Estimates from a network trained on simulations for real and hypothetical materials (not simulated directly):

formula & space group & case & theory & electron work function [eV] \\
\hline
Mn5Ga2B2 & Cmce & (100) surface & ML-r²SCAN & 4.5 \\
Mn$_{2}$FeS$_{4}$ & Imma, no. 74 & (110) surface & ML-r²SCAN & 5.5 \\
MgPdAgGe & F$\bar{4}$3m, no. 216 & (110) surface & ML-r²SCAN & 4.2 \\
W$_{5}$B$_{2}$ & C2/c, no. 15 & (310) surface & ML-r2SCAN+rVV10 & 4.7 \\